Machine-learning estimates, not calculations

R-3m AgScO2(01-12) on Pnma SrSnO3(010) by ML-estimated r2SCAN+rVV10 → work of interfacial separation 1.22 J/m2